Machine-learning estimates for materials that may not exist (not first-principles results):

Crystal  Space group  Theory  Elastic constant (C44) [GPa]
Ag3Bi2Te4Ir2Au  P2_13  ML-r²SCAN  22.8